Estimated by a model fitted to DFT

Task: estimate the surrogate HSE06 result for a pair made of Na in an interstitial position and N in an interstitial position in baddeleyite-type HfO2.
Answer: binding energy (isolated defects minus complex) for Fermi level at the conduction band minimum 0.81 eV

Q: What does ML-estimated HSE06 give for a pair made of Cl in an interstitial position and an O atom occupying a C lattice site in 4H-SiC?
A: The binding energy (isolated defects minus complex) for (O_C-Cl_i) (q = +1) from O_C (q = 0) + Cl_i (q = +1) is 3 eV.